Surrogate-model predictions for possibly hypothetical materials:

Q: What does ML-DFT-r2SCAN give for TiRh2Sn2 (space group #59)?
A: The universal elastic anisotropy (AU) is 0.28.

Task: estimate the ML-DFT-r2SCAN result for YAu2Sn (space group #25).
Answer: universal elastic anisotropy (AU) 1.0

Task: estimate the ML-DFT-r2SCAN result for YNiZnGa2 (space group I-4m2).
Answer: universal elastic anisotropy (AU) 0.3

Q: What does ML-DFT-r2SCAN give for Sc4AlPtGa2 (space group C2/m)?
A: The universal elastic anisotropy (AU) is 2.6.

Task: estimate the ML-r2SCAN+rVV10 result for Pt2IrTe6 (space group P-31m).
Answer: universal elastic anisotropy (AU) 1.7

Q: What does ML-DFT-r2SCAN give for TlAgNbOF5 (space group #129)?
A: The universal elastic anisotropy (AU) is 2.1.

Q: What does ML-DFT-r2SCAN give for Y2MgZn (space group P4/mmm)?
A: The universal elastic anisotropy (AU) is 1.9.

Task: estimate the ML-DFT-r2SCAN result for Ba2Mg2O7 (space group #227).
Answer: universal elastic anisotropy (AU) 0.3

Q: What does ML-r2SCAN+U give for FeOI (space group #84)?
A: The universal elastic anisotropy (AU) is 4.

Q: What does ML-r2SCAN+rVV10 give for Cs2NaGdH4F2 (space group #139)?
A: The universal elastic anisotropy (AU) is 0.7.

Task: estimate the ML-DFT-r2SCAN result for Nb2CoPt (space group #65).
Answer: universal elastic anisotropy (AU) 1.5

Task: estimate the ML-r2SCAN+rVV10 result for borane-ammonia complex (space group #31).
Answer: universal elastic anisotropy (AU) 0.7